According to ML-r2SCAN, a neutral Ir monovacancy (VIr) in MgZn3AgIr3 (P-62m, no. 189) (under iridium-rich conditions) has an energy of formation with atoms fixed at their unrelaxed positions of 1.18 eV.

At the ML-r2SCAN level, Lu5Zn2Sb (I4/mcm, no. 140) shows a width of the energy range where the principal components of Re ε differ in sign of 0.000 eV.